ML estimates for materials that may not exist (not calculations)

When CuF₈In₂ in P1̄ is calculated with ML-r²SCAN shifted to the HSE06 gap, the birefringence Δn at 589 nm is 0.04.
When the (21-31) surface of SrCr2ReO6 in R-3 is calculated with ML-r²SCAN+U, the mean in-plane tensile surface stress is 0.4 N/m.